# Output of a DFT surrogate for materials that may not exist (not calculations)

Q: What does ML-r2SCAN meta-GGA give for Ca3 Lu8 O16 Sr1 (space group Pm)?
A: The C66 is 71.8 GPa.

Task: estimate the ML-r²SCAN+U result for Mg2 O7 P2 (space group P1).
Answer: C66 54.2 GPa

Q: What does ML-r2SCAN meta-GGA give for Ce8 Mg1 Mn1 N8 W3 (space group P2/m)?
A: The C66 is 75.7 GPa.

Task: estimate the ML-r2SCAN meta-GGA result for Al1 Hf2 Rh1 (space group P4/mmm).
Answer: C66 73.2 GPa

Q: What does ML-r2SCAN meta-GGA give for Ir1 Ru5 W2 (space group Amm2)?
A: The C66 is 186.1 GPa.

Task: estimate the ML-r2SCAN meta-GGA result for Bi1 Ca1 Cu1 S3 (space group P2₁/m).
Answer: C66 37.1 GPa

Task: estimate the ML-r2SCAN meta-GGA result for Ge4 Ti3 U2 (space group P2₁/c).
Answer: C66 78.5 GPa

Task: estimate the ML-r2SCAN meta-GGA result for Bi1 Sr3 (space group C2/m).
Answer: C66 15.6 GPa

Q: What does ML-r2SCAN meta-GGA give for LaIn2Zn2 (space group I4/mmm)?
A: The C66 is 41.6 GPa.

Q: What does ML-r2SCAN meta-GGA give for Au3 Sc4 Sn1 (space group P4/mmm)?
A: The C66 is 43.3 GPa.

Q: What does ML-r2SCAN meta-GGA give for Ge1 Li3 O5 Sc1 (space group Pna2₁)?
A: The C66 is 51.8 GPa.

Q: What does ML-r2SCAN meta-GGA give for CdRuGe (space group Pnma)?
A: The C66 is 56.4 GPa.

Q: What does ML-r2SCAN meta-GGA give for La1 Sr6 (space group P1̄)?
A: The C66 is 9.6 GPa.

Task: estimate the ML-r²SCAN+rVV10 result for BaSc2Te4 (space group Cmcm).
Answer: C66 31.3 GPa

Task: estimate the ML-r²SCAN+rVV10 result for Ba2ZnBiP (space group P21/m).
Answer: C66 17.0 GPa

Task: estimate the ML-r2SCAN meta-GGA result for Ba1 Pd3 Te2 (space group C2/m).
Answer: C66 18.5 GPa